Surrogate-model predictions

At the ML-hybrid DFT (HSE06) level, the Sn_Al–V_N center in AlN shows a pair binding energy (Sn_Al[+] + V_N[+] -> (Sn_Al–V_N)[2+], positive if bound) of 0.47 eV. At the ML-hybrid DFT (HSE06) level, Si on O's site next to interstitial Cu in monoclinic HfO2 (space group P21/c) shows a pair binding energy (n-type limit, EF = Ec, positive if bound) of 0.87 eV. According to surrogate hybrid DFT (HSE06), Ti on Ga's site next to interstitial Mn in beta-Ga2O3 (space group C2/m) has a pair binding energy (Ti_Ga[0] + Mn_i[+] -> (Ti_Ga–Mn_i)[+], positive if bound) of 0.15 eV. At the surrogate hybrid DFT (HSE06) level, Si on O's site next to Zn on Al's site in α-Al2O3 (space group R-3c) shows a pair binding energy (Si_O[2+] + Zn_Al[-] -> (Si_O–Zn_Al)[+], positive if bound) of 1.75 eV. At the ML-predicted hybrid DFT (HSE06) level, the Bi_C–Ge_Si center in 3C-SiC (space group F-43m, no. 216) shows a pair binding energy (Bi_C[2+] + Ge_Si[0] -> (Bi_C–Ge_Si)[2+], positive if bound) of -0.07 eV. At the ML-estimated hybrid DFT (HSE06) level, the P_Si–Sr_Si center in β-Si3N4 shows a pair binding energy (P_Si[+] + Sr_Si[2-] -> (P_Si–Sr_Si)[-], positive if bound) of 1.75 eV. According to estimated hybrid DFT (HSE06), the Cl_N–Ga_i center in GaN has a pair binding energy (neutral defects, positive if bound) of 0.68 eV. At the estimated hybrid DFT (HSE06) level, Al on Zr's site next to interstitial N in monoclinic ZrO2 (space group P21/c) shows a pair binding energy (Al_Zr[-] + N_i[+] -> (Al_Zr–N_i)[0], positive if bound) of 1.29 eV. According to ML-estimated hybrid DFT (HSE06), the Ga_Si–Sc_Si center in alpha-quartz SiO2 (space group P3_221, no. 154) has a pair binding energy (Ga_Si[-] + Sc_Si[0] -> (Ga_Si–Sc_Si)[-], positive if bound) of 0.66 eV.